Neural-network predictions (not first-principles results)

Formula  Space group  Method  Bulk modulus K [GPa]
Nb2MnCo3  R-3m  ML-DFT-r2SCAN  183
intermetallic Zn3SnPt2Rh2  P4/nmm  ML-DFT-r2SCAN  188
AuPb3Sb2 (gold lead antimonide)  I4/mmm  ML-DFT-r2SCAN  54
intermetallic Sc15Be8Al3Co14  P-4m2  ML-DFT-r2SCAN  105